Q: What does ML-r²SCAN+rVV10 give for a film of BaNb4O6 (001) on fcc Co (100)?
A: The contact potential difference V_CPD is -1.4 eV.

Q: What does ML-r²SCAN+rVV10 give for a film of Ru (10-11) on BaMoO3 (111)?
A: The contact potential difference V_CPD is 1.0 eV.

Q: What does ML-r²SCAN+rVV10 give for a film of Ag2F (01-11) on cubic TaN (100)?
A: The contact potential difference V_CPD is 1.6 eV.

Task: estimate the ML-r²SCAN+rVV10 result for a film of YPt3 (111) on Mo (110).
Answer: contact potential difference V_CPD -0.3 eV

Q: What does ML-r²SCAN+rVV10 give for a film of HfN (100) on Ti3Se4 (10-10)?
A: The contact potential difference V_CPD is -1.7 eV.

Task: estimate the ML-r²SCAN+rVV10 result for a film of PtCoO2 (0001) on ScSb (100).
Answer: contact potential difference V_CPD 0.9 eV

Q: What does ML-r²SCAN+rVV10 give for a film of Cs (110) on ZrGe2 (010)?
A: The contact potential difference V_CPD is -2.9 eV.

Q: What does ML-r²SCAN+rVV10 give for a film of TmAu (110) on PrH2 (111)?
A: The contact potential difference V_CPD is 0.8 eV.